Rough figures, taken from calculations and perturbed at random.

For the a-Al₀.₇B₀.₃O₁.₅/GaN insulator-semiconductor interface (remark: a learned potential made the glass), we find the approximate r²SCAN with hybrid band edges hole tunneling barrier to be 1.4 eV.
For the (Mg_B–Si_B) defect complex in h-boron nitride (P6₃/mmc), the pair binding energy (neutral defects, positive means attraction) at the approximate HSE06 hybrid DFT level of theory is about 2.51 eV.
Result for the Mo(100)–1L-PtS₂ interface (remark: the sheet didn't stay whole), approximate r²SCAN+rVV10 level, ideal work of separation (unrelaxed): about 4.34 J m-2.
Based on approximate r²SCAN with HSE06 band edges, the Schottky barrier to the valence band for Sc3Si5 on Si(001), with segregated Ge (remark: this method failed its lab check) is estimated at 0.77 eV.
The approximate HSE06 hybrid DFT value of the pair binding energy (Li_Ga (q = 0) + Sn_Ga (q = +1) → (Li_Ga-Sn_Ga) (q = +1), positive means attraction) for the (Li_Ga–Sn_Ga) defect complex in beta-gallium oxide (C2/m) is 0.34 eV.
Our approximate r²SCAN with HSE06 band edges estimate of the Schottky barrier to the valence band for Ni3Au on amorphous Al2O3 (remark: a learned potential made the glass; doubtful) is about 4.3 eV.
If you need the pair binding energy (Fermi energy at mid-gap, positive means attraction) for Ba on Hf's site next to Y on Hf's site in monoclinic HfO2 (P21/c), approximate HSE06 hybrid DFT gives about -0.67 eV.
Modelling NbB2 on c-BN(001) (remark: this method failed its lab check) with approximate r²SCAN with HSE06 band edges, one finds that the Schottky barrier to the valence band is about 3.43 eV.
The approximate HSE06 hybrid DFT number for the maximum saddle-point energy of jumps in which the solute moves of diffusion of O-site S via O vacancies in magnesium oxide (q = 0) is 5.70 eV.
Checked the approximate HSE06 with spin–orbit coupling CBM of In₀.₆₂₅Ga₀.₃₇₅As₀.₈₁₂₅P₀.₁₈₇₅ relative to InP for an InP/In₀.₆₂₅Ga₀.₃₇₅As₀.₈₁₂₅P₀.₁₈₇₅ heterostructure on a (001) AlAs₀.₅Sb₀.₅ substrate and got about -0.53 eV.
The approximate HSE06 with spin–orbit coupling data give the CBM of In₀.₃₇₅Al₀.₅₆₂₅Ga₀.₀₆₂₅P relative to GaAs₀.₉₃₇₅P₀.₀₆₂₅ for GaAs0.9375P0.0625/In0.375Al0.5625Ga0.0625P on GaP0.6875Sb0.3125(001) as 0.27 eV.
The value we adopt for the approximate HSE06 hybrid DFT pair binding energy (neutral defects, positive means attraction) of the (N_Ge–V_Ge) defect complex in germanium is about 1.95 eV.
